Surrogate-model predictions

Crystal; Space group; Case; Functional; Migration barrier [eV]
carborundum; No. 216; diffusion of Si-site H via Si vacancies, 3C, singly negative; ML-predicted HSE06; 3.99